ML estimates for real and hypothetical materials

Task: estimate the ML-r²SCAN result for NiO4Te [Pnc2].
Answer: hole mass (along c) 8.5 m_e